# Surrogate-model predictions for known or invented materials

formula; theory; interface dipole Δ [eV]
orthorhombic LaGaO₃ (001) deposited on trigonal SiO₂ (01-11), fit 2; ML-r2SCAN+rVV10; -1.9
monoclinic Ga₂O₃ (100) deposited on cubic CdTe (100); ML-r2SCAN+rVV10; -0.2
rock-salt KI (100) deposited on trigonal La₂O₂S (01-11); ML-r2SCAN+rVV10; -0.2
cubic Rb₃AuO (110) deposited on orthorhombic Si₂CN₄ (100); ML-r2SCAN+rVV10; -3.2
cubic Mg₂Ge (110) deposited on orthorhombic Sc₂S₃ (001); ML-r2SCAN+rVV10; -0.3
hexagonal GaN (0001)A deposited on rhombohedral CuAlO₂ (01-12); ML-r2SCAN+rVV10; 0.2
perovskite LaLuO₃ (100) deposited on hexagonal AlN (0001)A, fit 2; ML-r2SCAN+rVV10; -1.0
hexagonal La (0001) deposited on hexagonal InGaO₃ (0001), fit 2; ML-r2SCAN+rVV10; -0.9
cubic LaZn (100) deposited on scheelite CaWO₄ (001); ML-r2SCAN+rVV10; -0.4
P-4m2 AlGaAs2(001) [zincblende (100)] on F-43m CdS(100), fit 2; ML-r2SCAN+rVV10; -0.2
cubic TiPtGe (100) deposited on cubic Ba₂MgWO₆ (100); ML-r2SCAN+rVV10; 1.5
rock-salt NaI (100) deposited on tetragonal LaCuOS (001); ML-r2SCAN+rVV10; -0.8
rhombohedral TlErS₂ (0001) deposited on rhombohedral Bi₂Se₃ (0001); ML-r2SCAN+rVV10; -0.4
TiO₂ (112) (I4₁/amd) deposited on chalcopyrite ZnSnSb₂ (110); ML-r2SCAN+rVV10; 0.7
orthorhombic Ir₂Si (001) deposited on orthorhombic GeSe (100); ML-r2SCAN+rVV10; 0.9
hexagonal ZnO (0001)A deposited on cubic antiperovskite Ca₃PN (110); ML-r2SCAN+rVV10; 2.1
antifluorite K₂Te (111) deposited on chalcopyrite-type CuPN₂ (101); ML-r2SCAN+rVV10; -2.4
cubic SrF₂ (110) deposited on tetragonal Ba₂PbO₄ (001); ML-r2SCAN+rVV10; 0.2
rhombohedral KSmS₂ (10-14) deposited on trigonal Ge₂As₂Te₅ (0001); ML-r2SCAN+rVV10; -0.2
α2-Ti₃Al (20-21) deposited on monoclinic Sb₂Se₃ (010); ML-r2SCAN+rVV10; -0.9
Im-3m K(110) on R-3m B6As(10-11); ML-r2SCAN+rVV10; -2.9
orthorhombic Bi₂S₃ (100) deposited on tetragonal CuInS₂ (101), fit 2; ML-r2SCAN+rVV10; -0.8
P-421c Pd4S(110) on P63/mmc WSe2(0001); ML-r2SCAN+rVV10; 0.4
cubic TiW (110) [bcc (110)] deposited on orthorhombic LiC (011); ML-r2SCAN+rVV10; 2.4